Rough figures, taken from calculations and perturbed at random

monoclinic HfO2, Nb-on-Hf substitution immediately neighbouring interstitial H by approximate HSE06 => binding energy when E_F lies at mid-gap 0.51 eV
silicon, As on Si's site next to C on Si's site by approximate HSE06 => binding energy for all-neutral constituents 0.22 eV
α-quartz SiO2, nearest-neighbor pair of an O vacancy and a Ge atom occupying a Si site by approximate HSE06 => binding energy (positive if they attract) (between neutral defects) 1.42 eV
germanium, Sb on Ge's site next to a vacancy of Ge by approximate HSE06 => binding energy (positive if they attract) (Sb_Ge(+1) + v_Ge(-3) → Sb_Ge–v_Ge(-2)) 1.42 eV